ML-r²SCAN gives TbPO4 (space group I41/amd) an elastic constant (C66) of 22.5 GPa.
ML-r²SCAN+rVV10 gives Ge9H9Br3 (space group P-1) an elastic constant (C66) of 7.5 GPa.
ML-r²SCAN gives PrFeRuGe2 (space group Pmm2) an elastic constant (C66) of 72.5 GPa.
ML-r²SCAN gives Nb3V2Ta3 (space group Immm) an elastic constant (C66) of 51.0 GPa.
ML-r²SCAN gives LaPtAgTi2 (space group P4/mmm) an elastic constant (C66) of 36.5 GPa.
ML-r²SCAN gives Au2Ga2Se3S (space group C2) an elastic constant (C66) of 21.9 GPa.
ML-r²SCAN+rVV10 gives C8H8Cl2F2 (space group I-42m) an elastic constant (C66) of 6.3 GPa.
ML-r²SCAN predicts that Cr8Co (space group I4/mmm) has an elastic constant (C66) of 104.0 GPa.
ML-r²SCAN gives Ca2N2S (space group P-1) an elastic constant (C66) of 38.6 GPa.
ML-r²SCAN predicts that Co2Pt2RhAu2Se14 (space group P2/m) has an elastic constant (C66) of 34.5 GPa.
ML-r²SCAN predicts that K2ZnGeO4 (space group Pmn21) has an elastic constant (C66) of 18.2 GPa.
ML-r²SCAN predicts that ZnCaTi2O6 (space group Cmcm) has an elastic constant (C66) of 70.3 GPa.
ML-r²SCAN gives ScRh2AuB (space group P4/mmm) an elastic constant (C66) of 53.5 GPa.
ML-r²SCAN predicts that MgRhGa (space group Pnma) has an elastic constant (C66) of 40.8 GPa.
ML-r²SCAN predicts that Hg2HfOF6 (space group Cc) has an elastic constant (C66) of 23.9 GPa.
ML-r²SCAN gives ZrPd2Ni (space group P4/mmm) an elastic constant (C66) of 99.9 GPa.